Read every value below as a machine-learned estimate of what the stated method would give, not as a calculation or measurement. Some random noise has been added.

Note on P on the Sc sublattice in the first coordination shell of interstitial Ti in bixbyite Sc2O3: binding energy (drop in energy from two distant neutral defects to one neutral pair) with surrogate HSE06 is about 3.5 eV.
In the surrogate r2SCAN+rVV10 description of the Pd(001)/O-ended delafossite-type PtCoO2(0001) interface after the addition of 2.4 atoms of H per square nanometre (remark: this method has passed no lab check, and failed one on pairs that react), the work of adhesion (energy per area to part the interface into relaxed surfaces, leaving the impurity where the energy is lower) is 1.68 J/m2.
The surrogate HSE06 number for the defect-pair binding energy of the first-neighbour pair formed by a single Fe atom replacing Ge and S occupying one Si site in SiGe (F-43m) (remark: all defects neutral) is 2.4 eV.
The table lists the surrogate HSE06 defect binding energy (pair and separate parts all uncharged, positive means bound) for interstitial Pt next to the Te-on-S substitution in zinc-blende ZnS as about -0.07 eV.
Surrogate HSE06 | the As_O substitutional defect and one Ta atom in an interstitial position in adjacent positions in the Y2O3 (Ia-3) lattice | pair dissociation energy (energy needed to split the neutral pair into isolated neutral defects) | 4.1 eV
